Surrogate-model predictions

crystal & symmetry & system & functional & remark & result \\
\hline
monoclinic HfO2 & - & Mg atom occupying a Hf site paired with a Na_Hf substitution & ML-predicted HSE06 & shallow levels aren't counted & transition level for 0/-1 relative to the VBM 0.86 eV \\
wurtzite GaN & P63mc & magnesium in place of one gallium atom paired with a Ni_i interstitial & ML-predicted HSE06 & - & binding energy evaluated at the conduction band's bottom 0.31 eV \\
β-Ga2O3 & - & Mg_Ga substitution next to P replacing an O atom & estimated HSE06 & - & association energy for Mg_Ga(-1) + P_O(0) → Mg_Ga–P_O(-1) -0.26 eV \\
diamond cubic Si & - & Be interstitial and the Co interstitial side by side & ML-estimated HSE06 & shallow levels aren't counted & position of the +1/0 level above the VBM 1.1 eV \\
hexagonal La2O3 & - & -1 state of interstitial Br & estimated HSE06 & - & diffusion barrier 0.81 eV \\
rhombohedral LaAlO3 & - & single Zn atom replacing Al with P occupying one Al site as its nearest neighbour & ML-HSE06 & shallow levels aren't counted & (+1/-1) level measured from the valence band maximum 4.56 eV \\
HfZrO4 & Pc & C_O-N_i complex, an ordered alloy & surrogate HSE06 & shallow levels aren't counted & +1/0 ionization level above the VBM 3.47 eV \\
litharge-type SnO & - & Hf on the Sn site paired with a C atom at an interstitial site & estimated HSE06 & shallow levels aren't counted & +2/0 thermodynamic level below the CBM 0.17 eV \\
anatase (TiO2) & - & Te on O's site next to Y on Ti's site & ML-estimated HSE06 & - & energy released by the reaction Te_O(+6) + Y_Ti(-1) → Te_O–Y_Ti(+5) 0.81 eV \\
ceria (CeO2) & - & nickel in place of one cerium atom next to silicon on the cerium site & ML-predicted HSE06 & - & stabilization energy of the pair in Ni_Ce(0) + Si_Ce(0) → Ni_Ce–Si_Ce(0) 0.52 eV \\
rutile GeO2 & P42/mnm & extra Na atom between lattice sites paired with the Ca-on-Ge substitution at nearest-neighbour distance & ML-HSE06 & - & binding energy (positive if they attract) (Fermi level at the conduction band's bottom) 1.06 eV \\
β-Si3N4 & - & Zr at a Si site paired with a K interstitial & ML-predicted HSE06 & shallow levels aren't counted & location of ε(+1/0) above the valence band edge 3.75 eV \\
cuprite (Cu2O) & - & vanadium interstitial complexed with a Si-on-Cu substitution & ML-predicted HSE06 & - & binding energy (energy cost of separating the pair) for Fermi energy at the valence band edge -1.11 eV \\
CaF2 & - & Ni_Ca + V_Ca complex carrying total charge -2, fluorite-type & ML-r2SCAN & - & diffusion barrier 1.87 eV \\
sinoite (Si2N2O) & - & B_Si substitutional defect and the Ga_N substitutional defect side by side & surrogate HSE06 & - & binding energy for B_Si(0) + Ga_N(+2) → B_Si–Ga_N(+2) 3.58 eV \\
wurtzite AlN & - & nearest-neighbour configuration of a single Fe interstitial and Sn substituting for Al & ML-predicted HSE06 & shallow levels aren't counted & transition level above valence band (+3/+2) 0.52 eV \\
2H-MoS2 & P63/mmc & complex of a N_S substitution and Sr replacing a Mo atom & ML-HSE06 & shallow levels aren't counted & transition level above valence band (-2/-3) 1.41 eV \\
SiC & P63mc & interstitial He diffusion, 4H, charge +2 & ML-predicted r2SCAN & - & rate-limiting migration barrier 2.16 eV \\
cubic BAs & F-43m & complex of barium replacing a boron atom and magnesium replacing a boron atom & surrogate HSE06 & shallow levels aren't counted & position of the 0/-1 level above the VBM 1.02 eV \\
tetragonal ZrO2 & - & interstitial In atoms in the +1 charge state & ML-HSE06 & - & rate-limiting migration barrier 1.55 eV \\
θ-Al2O3 & C2/m & As_Al-In_Al complex & estimated HSE06 & shallow levels aren't counted & thermodynamic +1/0 level above the valence band 3.22 eV \\
hafnon (HfSiO4) & - & complex of one H atom in an interstitial position and Al occupying one Hf site at nearest-neighbour separation & ML-predicted HSE06 & - & binding energy (positive if they attract) (Al_Hf(0) + H_i(+1) → Al_Hf–H_i(+1)) 0.44 eV \\
wurtzite BeO & - & 1NN complex of the N_O substitutional defect with a single N interstitial & ML-HSE06 & - & binding energy for E_F pinned at the conduction band's bottom -1.1 eV \\
germanium & - & Al on Ge's site next to In on Ge's site & ML-HSE06 & shallow levels aren't counted & E_C − ε(-1/-2) 0.38 eV \\
C & Fd-3m & Al on C's site next to Se on C's site & ML-predicted HSE06 & - & binding energy (positive if they attract) (Fermi level at the conduction band's bottom) -0.03 eV \\
zinc-blende AlAs & F-43m & complex of N at an interstitial site and the N_As substitutional defect at nearest-neighbour separation & ML-predicted HSE06 & - & binding energy evaluated at the conduction band's bottom 0.95 eV \\
α-quartz SiO2 & - & S on O's site next to interstitial F & surrogate HSE06 & - & binding energy (positive if they attract) (S_O(+2) + F_i(+1) → S_O–F_i(+3)) 2.83 eV \\
rutile SnO2 & - & nearest-neighbour pair of S occupying one O site and Al substituting for Sn & ML-predicted HSE06 & - & binding energy associated with Al_Sn(-1) + S_O(0) → Al_Sn–S_O(-1) 0.34 eV \\
zinc-blende GaAs & F-43m & P occupying one As site adjacent to Cl on the As sublattice & ML-HSE06 & - & binding energy (positive if they attract) (Cl_As(0) + P_As(0) → Cl_As–P_As(0)) 0.19 eV \\
In0.5Ga0.5As, with In and Ga in alternate (001) planes (the real alloy is mostly random) & - & nearest-neighbor pair of sodium at an indium site and lutetium at a gallium site & ML-predicted HSE06 & - & binding energy, neutral complex from neutral partners 0.17 eV \\
cubic BN & - & vacancy left by a missing N atom in the first coordination shell of Mn substituting for B & ML-estimated HSE06 & - & binding energy in the neutral charge state 5.17 eV \\
cubic In2O3 & - & single Sn atom replacing In and C at a site normally held by In side by side & ML-HSE06 & - & neutral binding energy 0.16 eV \\